Formula; Theory; Remark; Contact angle θ [degrees]
Mo(110)/rhenium diboride-type ReB₂(112̄0) stack; ML-r2SCAN+rVV10; this method failed a lab check; 45